Task: estimate the ML-r2SCAN+rVV10 result for a-Si$_{0.47}$Al$_{0.36}$Ge$_{0.17}$O$_{1.82}$ (remark: a learned potential made the glass).
Answer: mass density 2.75 g/cm³

Task: estimate the ML-r2SCAN result for amorphous Co81Zr14B5 (remark: a learned potential made the glass).
Answer: mass density 8.33 g/cm³

Task: estimate the ML-r2SCAN+rVV10 result for a-Ge$_{0.17}$Te$_{0.18}$Se$_{0.51}$S$_{0.14}$ (remark: a learned potential made the glass).
Answer: mass density 4.27 g/cm³

Q: What does ML-r2SCAN+rVV10 give for a-TiZrOx (Ti:Zr = 82:18) (remark: a learned potential made the glass)?
A: The mass density is 4.25 g/cm³.

Task: estimate the ML-r2SCAN result for amorphous Fe$_{0.81}$B$_{0.15}$P$_{0.04}$ alloy (remark: a learned potential made the glass).
Answer: mass density 7.31 g/cm³

Task: estimate the ML-r2SCAN+rVV10 result for a-SiAlBO$_x$N$_y$ (Si:Al:B = 67:22:11, O:N = 58:42) (remark: a learned potential made the glass).
Answer: mass density 2.70 g/cm³

Q: What does ML-r2SCAN+rVV10 give for amorphous Zr67Sn21Ga12 oxide (remark: a learned potential made the glass)?
A: The mass density is 5.69 g/cm³.

Task: estimate the ML-r2SCAN+rVV10 result for a-Zn$_{0.63}$In$_{0.32}$Ge$_{0.05}$O$_{1.21}$ (remark: a learned potential made the glass).
Answer: mass density 6.03 g/cm³

Task: estimate the ML-r2SCAN result for amorphous Ti$_{0.51}$Hf$_{0.49}$ alloy (remark: a learned potential made the glass).
Answer: mass density 9.48 g/cm³

Task: estimate the ML-r2SCAN+rVV10 result for a-ZrLaO$_x$N$_y$ (Zr:La = 59:41, O:N = 70:30) (remark: a learned potential made the glass).
Answer: mass density 5.80 g/cm³

Q: What does ML-r2SCAN+rVV10 give for a-SiAlLaO$_x$N$_y$ (Si:Al:La = 38:34:28, O:N = 50:50) (remark: a learned potential made the glass)?
A: The mass density is 4.23 g/cm³.

Task: estimate the ML-r2SCAN+rVV10 result for amorphous Hf82Y11Al7 oxide (remark: a learned potential made the glass).
Answer: mass density 8.73 g/cm³

Task: estimate the ML-r2SCAN+rVV10 result for amorphous S76Hf24 oxynitride with 52% N (remark: a learned potential made the glass).
Answer: mass density 4.63 g/cm³

Q: What does ML-r2SCAN+rVV10 give for a-Hf$_{0.69}$Zr$_{0.23}$Si$_{0.08}$O$_2$ (remark: a learned potential made the glass)?
A: The mass density is 8.03 g/cm³.

Task: estimate the ML-r2SCAN+rVV10 result for a-Zr$_{0.35}$Hf$_{0.34}$Ti$_{0.31}$O$_2$ (remark: a learned potential made the glass).
Answer: mass density 6.44 g/cm³

Q: What does ML-r2SCAN+rVV10 give for amorphous As31Ge28Te41 (remark: a learned potential made the glass)?
A: The mass density is 5.23 g/cm³.

Task: estimate the ML-r2SCAN+rVV10 result for a-Zr$_{0.82}$Te$_{0.18}$O$_2$ (remark: a learned potential made the glass).
Answer: mass density 5.46 g/cm³

Q: What does ML-r2SCAN+rVV10 give for a-Sn$_{0.23}$S$_{0.77}$ (remark: a learned potential made the glass)?
A: The mass density is 3.22 g/cm³.

Task: estimate the ML-r2SCAN+rVV10 result for amorphous La35Ta33Cu32 oxide (remark: a learned potential made the glass).
Answer: mass density 6.99 g/cm³

Q: What does ML-r2SCAN give for amorphous Zr61N26Si8B5 (remark: a learned potential made the glass)?
A: The mass density is 6.19 g/cm³.

Q: What does ML-r2SCAN+rVV10 give for a-Sn$_{0.77}$Zn$_{0.13}$Ga$_{0.1}$O$_{1.82}$ (remark: a learned potential made the glass)?
A: The mass density is 6.41 g/cm³.

Task: estimate the ML-r2SCAN+rVV10 result for a-Ge$_{0.51}$Sb$_{0.23}$Te$_{0.07}$Se$_{0.19}$ (remark: a learned potential made the glass).
Answer: mass density 5.38 g/cm³

Q: What does ML-r2SCAN+rVV10 give for amorphous Al62Si33Ti5 oxide (remark: a learned potential made the glass)?
A: The mass density is 2.87 g/cm³.

Q: What does ML-r2SCAN+rVV10 give for a-Hf$_{0.45}$Al$_{0.38}$La$_{0.17}$O$_{1.725}$ (remark: a learned potential made the glass)?
A: The mass density is 6.87 g/cm³.